Estimated by a model fitted to DFT

Q: What does ML-r²SCAN+rVV10 give for monoclinic Ta2Te3(20-1) on a cubic HoN(100) substrate (remark: this method failed a lab check: work of separation)?
A: The work of separation is 0.52 J/m^2.

Task: estimate the ML-r²SCAN+rVV10 result for Ag(111) on PtSi(210) (MnP structure) (remark: this method has passed no lab check, and failed one on pairs that react).
Answer: work of separation 1.96 J/m^2